compound  theory  remark  real part of the refractive index at 633 nm
non-crystalline Ba0.87W0.08Ga0.05O1.19  ML-r2SCAN with HSE06's shift  a learned potential made the glass; this method failed a lab check  1.964
non-crystalline Te0.64Ge0.17Ti0.15Al0.04O1.98  ML-r2SCAN with HSE06's shift  a learned potential made the glass; this method failed a lab check  2.104
non-crystalline Si0.65Ti0.18Zr0.17O2  ML-r2SCAN with HSE06's shift  a learned potential made the glass; this method failed a lab check  1.693
amorphous Zr49Sn35In16 oxide  ML-r2SCAN with HSE06's shift  a learned potential made the glass; this method failed a lab check  2.106
amorphous Ti85Si15 oxide  ML-r2SCAN with HSE06's shift  a learned potential made the glass; this method failed a lab check  2.258
amorphous Zr45Hf30Ta25 oxide  ML-r2SCAN with HSE06's shift  a learned potential made the glass; this method failed a lab check  2.153
amorphous C68Si32 at 2.236 g/cm³  ML-r2SCAN with HSE06's shift  a learned potential made the glass; this method failed a lab check  2.88
non-crystalline W0.77Mg0.23O2.54  ML-r2SCAN with HSE06's shift  a learned potential made the glass; this method failed a lab check  1.843
amorphous W48Si28Ge24 oxide  ML-r2SCAN with HSE06's shift  a learned potential made the glass; this method failed a lab check  1.722
amorphous Si67Li19P11W3 oxide  ML-r2SCAN with HSE06's shift  a learned potential made the glass; this method failed a lab check  1.512
non-crystalline Al0.41Si0.33B0.17Ti0.09O1.71  ML-r2SCAN with HSE06's shift  a learned potential made the glass; this method failed a lab check  1.612
non-crystalline Ti0.64Ga0.36O1.82  ML-r2SCAN with HSE06's shift  a learned potential made the glass; this method failed a lab check  2.222